Estimates, from a fitted model

# ML-estimated Debye temperature [kelvin]; ML-estimated highest phonon frequency [cm⁻¹]; ML-estimated mean atomic volume [Å³]; ML-estimated total thermal conductivity [W/mK]
ZrP0.9S1.1, 421, 400, 17.7, 7.0
Sn2CoCe3, 189, 200, 27, 1.18
InCl3, 166, 310, 27, 1.69
Co2BaSb2, 247, 240, 23, 10.8
RuCoCa2O6, 487, 700, 11.1, 3.21
Ni2LiBi, 225, 370, 14.2, 29.5
Zn2Li2Se3, 286, 350, 21, 2.76
LaPt1.6Si0.4, 209, 300, 21, 7.9